Output of a DFT surrogate for materials that may not exist (not simulated directly):

With ML-hybrid DFT (HSE06), we obtain for the (001) surface of Ce2MnSe4 (space group P21) (from the bulk band edges) an ionization energy of 5.79 eV. Calculations on Cu$_2$HgB$_2$O$_6$(10-2) (space group P2$_1$/c) (from the bulk band edges) with ML-r2SCAN+U yield an ionization energy of 6.27 eV.